formula, symmetry, case, method, remark, (-/0) thermodynamic transition level above the valence band edge [eV]
Cs4GaAlBi4, P21/m, Li on Al's site, ML-r²SCAN+rVV10 with HSE06 band edges, further charges may be stable, 0.39
strontium zinc nitride (Sr2ZnN2), I4/mmm, antisite Sr on the Zn sublattice (SrZn), ML-DD-RSH-CAM, further charges may be stable, 1.94
tungsten chromium silicide (WCr11Si24), F222, W vacancy (VW), ML-HSE06 hybrid DFT, further charges may be stable, 0.50
strontium rhodium selenide (SrRh2Se4), P2/m, antisite Rh on the Se sublattice (RhSe), ML-DD-RSH-CAM, further charges may be stable, 0.78
strontium gold oxide (SrAu2O4), Pbcn, substitutional N on the O site (NO), ML-r²SCAN with HSE06 band edges, further charges may be stable, 2.56
P2ZrSe3, C2/m, Zr vacancy (VZr), ML-r²SCAN+rVV10 with HSE06 band edges, further charges may be stable, 0.44
Cd2SnSiAs4, I-4, substitutional Li on the Cd site (LiCd), ML-DD-RSH-CAM, further charges may be stable, 0.00
Rb3BiSc2Se6, C2/m, Bi on Se's site, ML-HSE06 hybrid DFT, further charges may be stable, 1.06
Mg6GeO8, Fm-3m, substitutional Ni on the Mg site (NiMg), ML-DD-RSH-CAM, further charges may be stable, 6.92
GaAlN2, Pmc21, Cr on Ga's site, ML-r²SCAN with HSE06 band edges, further charges may be stable, 3.75
LiCdAsO4, P4/ncc, Li vacancy (VLi), ML-HSE06 hybrid DFT, further charges may be stable, 0.83
Al4GeO8, C2/m, substitutional Ti on the Al site (TiAl), ML-HSE06 hybrid DFT, further charges may be stable, 5.72
Ga2GeSe, I-42d, substitutional B on the Ge site (BGe), ML-HSE06 hybrid DFT, further charges may be stable, 0.02
lanthanum magnesium aluminum selenide (LaMgAlSe4), Imma, substitutional Be on the Al site (BeAl), ML-r²SCAN+rVV10 with HSE06 band edges, further charges may be stable, 0.32
β-SiB3, -, substitutional C on the Si site (CSi), ML-r²SCAN with HSE06 band edges, further charges may be stable, 1.65
copper indium tungsten oxide (CuInW2O8), C2/c, substitutional N on the O site (NO), ML-r²SCAN with HSE06 band edges, further charges may be stable, 0.31
Y2O3, Ia-3, Mn on Y's site, ML-r²SCAN with HSE06 band edges, further charges may be stable, 3.00
W2Si3As3S4, P2/c, Nb on W's site, ML-r²SCAN with HSE06 band edges, further charges may be stable, 0.29
sillenite Bi12SiO20, -, substitutional Ni on the Bi site (NiBi), ML-r²SCAN with HSE06 band edges, further charges may be stable, 1.10
C6H4RbNO3, P2_1/c, substitutional Cl on the O site (ClO), ML-DD-RSH-CAM, further charges may be stable, 4.83
Ba4GaON3, C2/c, substitutional Ru on the N site (RuN), ML-r²SCAN with HSE06 band edges, further charges may be stable, 1.34
lanthanum palladium oxide (La2Pd2O5), P4_2/m, substitutional Ir on the La site (IrLa), ML-HSE06 hybrid DFT, further charges may be stable, 1.38
strontium yttrium gallium oxide (Sr6Y2Ga4O15), C2, substitutional Li on the Sr site (LiSr), ML-r²SCAN with HSE06 band edges, further charges may be stable, 1.29
Ag2InGaS4, I-4, interstitial H, ML-HSE06 hybrid DFT, further charges may be stable, 1.79
Ba2ZrTiO6, Fm-3m, N on O's site, ML-r²SCAN with HSE06 band edges, further charges may be stable, 1.61
bismuth scandium oxide (BiScO3), P6_3cm, substitutional Mg on the Sc site (MgSc), ML-r²SCAN with HSE06 band edges, further charges may be stable, 0.53
Na3Sn2ClF6, R-3c, V on Sn's site, ML-r²SCAN with HSE06 band edges, further charges may be stable, 4.14
Bi2Te2Se, R-3m, substitutional Pb on the Bi site (PbBi), ML-r²SCAN+rVV10 with HSE06 band edges, further charges may be stable, 0.00
strontium indium selenide (SrIn2Se4), Fddd, antisite In on the Sr sublattice (InSr), ML-r²SCAN+rVV10 with HSE06 band edges, further charges may be stable, 1.28
tin sulfide (SnS2), P6_3/mmc, S vacancy (VS), ML-r²SCAN+rVV10 with HSE06 band edges, further charges may be stable, 2.00
SrLaMgTaO6, Pc, W on Ta's site, ML-r²SCAN with HSE06 band edges, further charges may be stable, 4.52
GaAl2N3, Cc, Mg on Ga's site, ML-r²SCAN with HSE06 band edges, further charges may be stable, 0.95